Learned estimates of DFT results for materials that may not exist (not calculations):

## cubic barium magnesium tungstate (100) with a trigonal magnesium bromide (0001) overlayer
ML-r2SCAN+rVV10 with HSE06 band edges results
valence offset (film less substrate): -1.48 eV